Estimates from a network trained on simulations for possibly hypothetical materials (not calculations)

Task: estimate the ML-r²SCAN result for NiCr on amorphous HfO2 (remark: a learned potential made the glass).
Answer: work of separation W_sep without relaxation 2.45 J/m2

Task: estimate the ML-r²SCAN result for Ru3Ti on amorphous Al2O3 with 4.5 O/nm² between them (remark: a learned potential made the glass).
Answer: work of separation W_sep without relaxation 2.54 J/m2

Task: estimate the ML-r²SCAN result for WHf/a-HfO₂, with 4.5 O/nm² at the interface (remark: a learned potential made the glass).
Answer: work of separation W_sep without relaxation 3.68 J/m2

Task: estimate the ML-r²SCAN result for RhSr on amorphous HfO2 (remark: a learned potential made the glass).
Answer: work of separation W_sep without relaxation 2.39 J/m2

Q: What does ML-r²SCAN give for Be₃W/a-HfO₂ (remark: a learned potential made the glass)?
A: The work of separation W_sep without relaxation is 3.38 J/m2.

Task: estimate the ML-r²SCAN result for Ir₃Y/a-HfO₂ (remark: a learned potential made the glass).
Answer: work of separation W_sep without relaxation 3.04 J/m2

Task: estimate the ML-r²SCAN result for Co₃Ti/a-ZrO₂ (remark: a learned potential made the glass).
Answer: work of separation W_sep without relaxation 2.97 J/m2

Task: estimate the ML-r²SCAN result for Ni₃Mg/a-SiO₂ (remark: a learned potential made the glass).
Answer: work of separation W_sep without relaxation 1.21 J/m2

Q: What does ML-r²SCAN give for La₃Pt/a-HfO₂ (remark: a learned potential made the glass)?
A: The work of separation W_sep without relaxation is 3.12 J/m2.

Q: What does ML-r²SCAN give for crystalline Zr3TiN4 on amorphous Al2O3 (remark: a learned potential made the glass)?
A: The work of separation W_sep without relaxation is 1.63 J/m2.

Q: What does ML-r²SCAN give for Ag₃Mo/a-SiO₂ (remark: a learned potential made the glass)?
A: The work of separation W_sep without relaxation is 0.20 J/m2.

Q: What does ML-r²SCAN give for Ti₃Pt/a-ZrO₂ (remark: a learned potential made the glass)?
A: The work of separation W_sep without relaxation is 4.12 J/m2.

Q: What does ML-r²SCAN give for IrTa/a-HfSiO₄ (remark: a learned potential made the glass)?
A: The work of separation W_sep without relaxation is 2.08 J/m2.

Task: estimate the ML-r²SCAN result for crystalline Ti₃MoC₄/a-Al₂O₃, with 7 O/nm² at the interface (remark: a learned potential made the glass).
Answer: work of separation W_sep without relaxation 1.89 J/m2

Task: estimate the ML-r²SCAN result for crystalline ScN/a-Al₂O₃, with 4.5 O/nm² at the interface (remark: a learned potential made the glass).
Answer: work of separation W_sep without relaxation 3.84 J/m2

Q: What does ML-r²SCAN give for LuMo/a-HfO₂, with 2 O/nm² at the interface (remark: a learned potential made the glass)?
A: The work of separation W_sep without relaxation is 3.83 J/m2.

Q: What does ML-r²SCAN give for BiTi/a-SiO₂ (remark: a learned potential made the glass)?
A: The work of separation W_sep without relaxation is 0.07 J/m2.

Task: estimate the ML-r²SCAN result for crystalline RuYN₂/a-HfSiO₄ (remark: a learned potential made the glass).
Answer: work of separation W_sep without relaxation 1.74 J/m2

Q: What does ML-r²SCAN give for crystalline W3TiN4 on amorphous HfO2 (remark: a learned potential made the glass)?
A: The work of separation W_sep without relaxation is 2.39 J/m2.

Q: What does ML-r²SCAN give for largely disordered PdAg/a-ZrO₂ (remark: a learned potential made the glass)?
A: The work of separation W_sep without relaxation is 0.83 J/m2.

Task: estimate the ML-r²SCAN result for crystalline InRu on amorphous ZrO2 with 2 O/nm² between them (remark: a learned potential made the glass).
Answer: work of separation W_sep without relaxation 1.83 J/m2

Task: estimate the ML-r²SCAN result for CoIn on amorphous Al2O3 with 4.5 O/nm² between them (remark: a learned potential made the glass).
Answer: work of separation W_sep without relaxation 1.81 J/m2

Q: What does ML-r²SCAN give for CuNi/a-ZrO₂ (remark: a learned potential made the glass)?
A: The work of separation W_sep without relaxation is 1.55 J/m2.

Task: estimate the ML-r²SCAN result for ReRu/a-SiO₂ (remark: a learned potential made the glass).
Answer: work of separation W_sep without relaxation 0.95 J/m2

Q: What does ML-r²SCAN give for NiW on amorphous HfSiO4 (remark: a learned potential made the glass)?
A: The work of separation W_sep without relaxation is 1.27 J/m2.

Q: What does ML-r²SCAN give for Nb3Zr on amorphous HfO2 with 2 O/nm² between them (remark: a learned potential made the glass)?
A: The work of separation W_sep without relaxation is 3.33 J/m2.

Q: What does ML-r²SCAN give for BaOs/a-SiO₂ (remark: a learned potential made the glass)?
A: The work of separation W_sep without relaxation is 2.08 J/m2.

Q: What does ML-r²SCAN give for Ir₃Cd/a-ZrO₂, with 2 O/nm² at the interface (remark: a learned potential made the glass)?
A: The work of separation W_sep without relaxation is 2.16 J/m2.

Q: What does ML-r²SCAN give for BaNb/a-HfSiO₄ (remark: a learned potential made the glass)?
A: The work of separation W_sep without relaxation is 2.30 J/m2.

Task: estimate the ML-r²SCAN result for Au₃Pt/a-Al₂O₃, with 2 O/nm² at the interface (remark: a learned potential made the glass).
Answer: work of separation W_sep without relaxation 1.55 J/m2

Task: estimate the ML-r²SCAN result for crystalline MoTi/a-ZrO₂, with 2 O/nm² at the interface (remark: a learned potential made the glass).
Answer: work of separation W_sep without relaxation 3.95 J/m2

Task: estimate the ML-r²SCAN result for MnNi/a-ZrO₂, with 4.5 O/nm² at the interface (remark: a learned potential made the glass).
Answer: work of separation W_sep without relaxation 2.89 J/m2